Rough figures, taken from calculations and perturbed at random

compound, symmetry, case, functional, remark, result
fluorite-type CaF2, -, "Ni_i diffusion, neutral charge state", approximate r2SCAN, -, Em (3D) 0.88 eV
rock-salt TiC, -, diffusion of the Co_Ti-V_Ti complex, approximate r2SCAN, "The search reached its limit of time before it had tried every likely hop, so a lower path is likelier than usual; The C atoms round a vacancy of Ti can bond to each other in many ways, of which a search meets only some", Em (3D) 6.44 eV
C, Fd-3m, "Br migration by the interstitial mechanism, diamond-cubic, charge +1", approximate r2SCAN, -, Em (3D) 5.28 eV
ordered crystalline InGaZnO4, -, "B_i diffusion, 3+ charge state", approximate HSE06, -, [0 1 0] migration barrier 1.13 eV
zinc-blende BAs, -, "diffusion of the Al_B-V_B complex, 3- charge state", approximate r2SCAN, The r2SCAN search in 216 sites also met a path whose top is at only about 3.4 eV, Em (3D) 3.13 eV
LaAlO3, R-3c, "Si migration by the interstitial mechanism, rhombohedral, charge 0", approximate r2SCAN, "r2SCAN's barrier changed by -0.34 eV from the smaller supercell to the larger, so it may not be converged in the cell's size", Em (3D) 1.43 eV
ZnSe, F-43m, "Si migration by the interstitial mechanism, zinc-blende, charge +2", approximate r2SCAN, -, Em (3D) 0.88 eV
In2O3, Ia-3, "Zr migration by the vacancy mechanism, bixbyite, on In's site, paired with a vacancy of In, charge -2", approximate HSE06, -, Em (3D) 3.14 eV
bulk 2H-WSe2, -, "Co_i diffusion, neutral charge state, unpaired electrons: 1", approximate HSE06, "At the lowest form or the saddle a carrier is only weakly bound, and spreads over much of the supercell", migration barrier within the (0 0 1) plane 0.7 eV
θ-Al2O3, -, "interstitial vanadium diffusion, 2+ charge state, unpaired electrons: 3", approximate r2SCAN, "r2SCAN's barrier changed by +0.36 eV from the smaller supercell to the larger, so it may not be converged in the cell's size; By the program's test, r2SCAN's top is a crossing of two electronic states, and not a smooth saddle", [0 1 0] migration barrier 1.14 eV
SnO, P4/nmm, "F migration by the interstitial mechanism, tetragonal, charge -1", approximate r2SCAN, -, migration barrier within the (0 0 1) plane 0.06 eV
Mo, Im-3m, "Si migration by the vacancy mechanism, bcc, on Mo's site, paired with a vacancy of Mo", approximate r2SCAN, -, Em (3D) 1.6 eV